Estimates, from a fitted model

For each compound: ML-estimated linear thermal expansion coefficient [×10⁻⁶ K⁻¹]; ML-estimated Debye temperature θ_D [K]
Ni0.4Co0.36Pd0.04Mn0.2, 12.6 404
Tb2NbO2, 10.3 337
Ca2B(AsO4)2, 10.1 491
Te0.2Se0.8, 27.8 157
Ta0.75Zr0.25C0.94, 7.2 614
Cd1.92Sr0.08Os2O7, 4.7 428
Dy2Hf2S7, 10.7 288
K3B5O9, 22.1 411
Na2PbO3, 20.3 351
SbInTeO6, 10.9 344
Cs2GeAs2 (Ibam, #72), 26.0 137
Ca2Y4CoSe2O7, 12.0 403
Rb6ZrO5, 23.6 209
Zr(CrO4)2, 7.4 368
Si3Sb4 (P31c, #159), 8.8 238
Ge2Ta2O9, 3.5 497